# Properties predicted by machine learning for materials that may not exist

Q: What does ML-r2SCAN+rVV10 with HSE06 band edges give for monolayer WSSe (Se side down) on Os(0001) (remark: this method failed a lab check)?
A: The electron injection barrier is 0.96 eV.

Q: What does ML-r2SCAN+rVV10 with HSE06 band edges give for monolayer BiOBr on VTe2 (remark: this method failed a lab check)?
A: The electron injection barrier is -0.01 eV.